# Output of a DFT surrogate for materials that may not exist (not simulated directly)

Crystal	Symmetry	Case	Functional	Remark	(0/-) thermodynamic transition level above the valence band edge [eV]
Be<sub>5</sub>Si<sub>10</sub>Sb<sub>6</sub>P<sub>4</sub>	Pm, monoclinic	Sb vacancy (V<sub>Sb</sub>)	ML-HSE06	further charges may be stable	0.5